# Machine-learning estimates

According to ML-DFT-r2SCAN, O6 Pb2 Sb1 Sc1 (C2/m, monoclinic) has a high-frequency dielectric constant ε_∞ of 5.59.
According to ML-r2SCANh, Ag2SO4 (Fddd) has a high-frequency dielectric constant ε_∞ of 3.17.
At the ML-r2SCAN+U and HSE06 level, Li1 Ni1 O4 P1 (Imma, orthorhombic) shows a high-frequency dielectric constant ε_∞ of 3.09.
At the ML-DFT-r2SCAN level, O8 Pt3 Ti1 (R-3m, rhombohedral) shows an electronic contribution to the dielectric constant from r2SCAN of 6.89.
According to ML-DFT-r2SCAN, Ag2 B1 S3 Sb1 Te1 (P-1, triclinic) has a high-frequency dielectric constant ε_∞ of 8.7.
At the ML-DFT-HSE06 level, Ga4 Se7 Sn1 (Pc, monoclinic) shows a high-frequency dielectric constant ε_∞ of 6.60.
According to ML-r2SCAN+U and HSE06, Gd1 Nd1 O3 (Pnma, orthorhombic) has a high-frequency dielectric constant ε_∞ of 4.09.
At the ML-DFT-r2SCAN level, O17 Pb15 Si1 (Pmm2, orthorhombic) shows an electronic contribution to the dielectric constant from r2SCAN of 5.65.
According to ML-DFT-HSE06, Ba3 F17 Mo2 P1 (P212121, orthorhombic) has a high-frequency dielectric constant ε_∞ of 2.31.
According to ML-DFT-r2SCAN, LuScO3 (C2/c) has an electronic contribution to the dielectric constant from r2SCAN of 4.10.
According to ML-r2SCAN+U and HSE06, Mg2Fe3CrO8 (R-3m) has a high-frequency dielectric constant ε_∞ of 4.24.
According to ML-HSEsol, Na2BeS2 (Ibam) has a high-frequency dielectric constant ε_∞ of 3.72.
According to ML-DFT-r2SCAN, Al1 B3 O18 Te4 (P63/m, hexagonal) has a high-frequency dielectric constant ε_∞ of 3.34.
At the ML-DFT-HSE06 level, Mg1 O4 Ru1 (P2/c, monoclinic) shows a high-frequency dielectric constant ε_∞ of 7.23.
At the ML-r2SCAN and PBEsol+U level, Cr2 Fe1 Se4 (C2/m, monoclinic) shows a high-frequency dielectric constant ε_∞ of 15.6.
At the ML-DFT-r2SCAN level, Cl2 K1 O3 Te1 Y1 (P-1, triclinic) shows a high-frequency dielectric constant ε_∞ of 2.94.
According to ML-r2SCAN+U and HSE06, Ni1 O8 Ra1 Se2 (R-3, rhombohedral) has a high-frequency dielectric constant ε_∞ of 3.08.
According to ML-DFT-HSE06, O12 Rb2 Ti1 W3 (R-3m, rhombohedral) has a high-frequency dielectric constant ε_∞ of 4.59.
According to ML-DFT-r2SCAN, SrCl2·H2Se (Pnma) has a high-frequency dielectric constant ε_∞ of 3.06.
According to ML-DFT-HSE06, Dy2 Ge1 O6 Pd1 (Imma, orthorhombic) has a high-frequency dielectric constant ε_∞ of 4.54.
At the ML-DFT-HSE06 level, F5 O7 Te2 V2 W1 (P21/c, monoclinic) shows a high-frequency dielectric constant ε_∞ of 3.54.
At the ML-DFT-HSE06 level, Na1 O7 P2 Sc1 (P21, monoclinic) shows a high-frequency dielectric constant ε_∞ of 2.53.
At the ML-DFT-r2SCAN level, Na2 Te3 Ti1 (C2/m, monoclinic) shows a high-frequency dielectric constant ε_∞ of 12.0.
At the ML-DFT-r2SCAN level, Ga1 Mg1 O6 Sc1 Ti1 (P-1, triclinic) shows an electronic contribution to the dielectric constant from r2SCAN of 4.20.